Estimated by a model fitted to DFT

Ag(111) on ReO3(110) (rhenium trioxide structure) by ML-predicted r²SCAN+rVV10 (remark: this method has passed no lab check, and failed one on pairs that react) → work of separation 0.67 J/m²
Ibam Ti6Ge5(010) on Im-3m K(110) by ML-predicted r²SCAN+rVV10 → work of separation 1.07 J/m²
ZrSi(010)/CaO(100) junction by ML-predicted r²SCAN+rVV10 (remark: this method failed a lab check: work of separation) → work of separation 0.71 J/m²
Zr5Si3(10-11)/RbTbS2(10-14) junction by ML-predicted r²SCAN+rVV10 (remark: this method failed a lab check: work of separation) → work of separation 1.49 J/m²
F-43m AlP(100) on Pnma NaMgF3(101) by ML-predicted r²SCAN+rVV10 → work of separation 1.18 J/m²
R3c BiAlO3(11-20) on Pnma YScO3(100) by ML-predicted r²SCAN+rVV10 → work of separation 2.79 J/m²
P42/mnm FeF2(001) on P4/nmm PrOCl(001) by ML-predicted r²SCAN+rVV10 → work of separation 0.6 J/m²
C2/m CuAl(10-1) on P63/mmc NiSb(10-10) by ML-predicted r²SCAN+rVV10 → work of separation 2.34 J/m²